Calculated results with some random noise added

α-quartz SiO2, Hf_Si-V_Si pair by approximate HSE06 (remark: a lower state of Hf_Si–v_Si(+1) may be missing; Hf_Si–v_Si can rearrange into a lower defect) → distance of the +1/0 level below the conduction band 7.06 eV
3C-SiC, missing Si atom by approximate HSE06 (remark: v_Si can rearrange into a lower defect) → transition level below conduction band (0/-1) 1.13 eV